Estimates, from a fitted model

Columns: ML-estimated Debye characteristic temperature [K]; ML-estimated modulus of elasticity [GPa]
SiIrPd | 308, 213
Na2Pd3Se4 | 187, 35.7
Mo0.97Zr0.03B2 | 770, 458
V12Dy3Ru4 [P6_3/mmc, hexagonal] | 333, 142
Cs3CaI2Cl3 | 137, 19.5
BiBPt [F-43m] | 218, 126
Nb2Pt3S8 | 218, 53
GdSBr [Pmmn] | 189, 41.9
CdI | 123, 23.1
TbAsS | 331, 131
Pd0.97Ni0.03P2 | 439, 177
Sr3Ca2Si2N6 | 422, 114
Na3DySb2 | 241, 52
PrRh2P2 | 358, 201
Yb4Ti3Co2Ge11 | 291, 143
Fe0.4Y0.6Sb | 259, 100